Machine-learning estimates for possibly hypothetical materials.

With ML-HSE06, we obtain for the (001) surface of monoclinic chromium tantalum sulfide (CrTaS4) (P2/m, #10) (from the bulk band edges) an ionization potential (IP) of 6.23 eV.
With an ML model of the study of adsorption in HSE06 (starting from r2SCAN's structures), we obtain for the (-411) surface of triclinic chromium tin oxide (Cr7SnO12) (P1, #1) an energy of hydrogen adsorption with the Heyd–Scuseria–Ernzerhof (HSE06) functional of -0.78 eV.